a-CoNiTa (atomic ratio Co:Ni:Ta = 63:29:8)
functional: ML-r2SCAN meta-GGA
remark: a learned potential made the glass
formation energy per atom: 0.1 eV atom⁻¹

Ga2Ru in P6_222
functional: ML-r2SCAN meta-GGA
average linear thermal expansion coefficient at 300 K: 10 ppm/°C